Wherever a method is named below, the value is a machine-learned estimate of what it would give, not a calculation or measurement. Some random noise has been added.

Using ML-estimated HSE06, we find that the complex binding energy (sum of the two neutral formation energies minus that of the neutral pair) for the 1NN complex of Cl occupying one O site with substitutional Na on the Ge site in GeO2 (P42/mnm) is 4.17 eV.
According to ML-estimated r2SCAN, the segregation energy (minimum dopant energy over interface sites minus its energy within the semiconductor) for Lu5Si3 on Si(001) with the Zr interstitial at the interface (remark: an idealized interface) equals -2.4 eV.
The entry for the Ni_i defect adjacent to an interstitial S atom in Si (Fd-3m) records the ML-estimated HSE06 neutral-pair binding energy as 0.9 eV.
In ML-estimated r2SCAN+rVV10, the relaxed work of adhesion associated with the interface between RuAl(110) and rhombohedral oxyfluoride-type YOF(0001) containing 0.56 ML of N (remark: this method failed a lab check: a work of adhesion's change between two substrates) is 0.7 J/m2.
When the nearest-neighbour configuration of Ba on the B sublattice and Zn at a site normally held by B in cubic BN is treated with ML-estimated HSE06, the pair stabilization energy (energy saved by combining two neutral defects into a neutral complex) is 0.9 eV.
Evaluating the film-substrate work of separation (including relaxation, with the impurity remaining on the surface where it is more stable) for Na(110)/TiSi2(001) (C54 structure) with 5.1 atoms of F per square nanometre between film and substrate (remark: this method has passed no lab check, and failed one on pairs that react) with ML-estimated r2SCAN+rVV10 gives about 1.2 J/m².
With the ML-estimated HSE06 functional, the binding energy for substitutional O on the As site and an interstitial Li atom side by side in AlAs (remark: all defects neutral) works out to 0.9 eV.
Q: What is the ML-estimated r2SCAN segregation energy (best interface site versus semiconductor bulk, negative values favour pile-up) for the Hf_i defect at the interface of amorphous Al2Ti2O7 on Si(001) (remark: an idealized interface; a learned potential made the glass)? A: -2.1 eV.
